Formula; Symmetry; Theory; Formation energy [eV per atom]
Nd(IO3)3; P21/c, #14; ML-r²SCAN; -1.1
Li10Ta3Cr3Ni3N2; P2/m, #10; ML-PBEsol; -0.2
C24H28Ni2; P-1, #2; ML-r²SCAN+rVV10; 0.0
RbLiZnSeS; P42/mnm, #136; ML-r²SCAN; -1.3
Nb5Se8; C2/m, #12; ML-r²SCAN; -1.0
Ti2AgC; P63/mmc, #194; ML-r²SCAN; -0.5
Sc5Se6; C2/m, #12; ML-r²SCAN+rVV10; -2.0
SrSeP; P21/m, #11; ML-r²SCAN+rVV10; -1.4
Ce3Sc4In2GaCo2O18; P-1, #2; ML-r²SCAN+U; -3.0
NbPd2Pt; I4/mmm, #139; ML-r²SCAN; -0.6
BaRa3La8As4; I212121; ML-r²SCAN+rVV10; -0.8
H2Cr3O5; P42/m; ML-r²SCAN+U; -1.8
KRb2Yb3Te6; R3, #146; ML-r²SCAN+rVV10; -1.4
Au8VO4(PO4)7; C2; ML-r²SCAN; -1.4
Cs3RbTe2O8; P-3m1, #164; ML-r²SCAN; -1.5
Sr2CdO2Br2; C2/m, #12; ML-r²SCAN+rVV10; -2.3